Machine-learning estimates, not calculations

α-quartz SiO2 in P3221, Ga(O)–B(Si) center by ML-estimated DFT-HSE06 (remark: shallow levels aren't counted) => donor level (+1/0) below E_c 4.36 eV
monoclinic ZrO2 in P21/c, Li(Zr)–As(Zr) center by ML-DFT-HSE06 (remark: shallow levels aren't counted) => donor level (+1/0) below E_c 4.27 eV
baddeleyite-type HfO2, H(i)–Fe(i) center by ML-DFT-HSE06 (remark: shallow levels aren't counted) => triple donor level (+3/+2) below E_c 3.5 eV
cubic BN, Sr(B)–Ge(B) center by ML-estimated DFT-HSE06 (remark: shallow levels aren't counted) => transition level (0/-2) below E_c 0.07 eV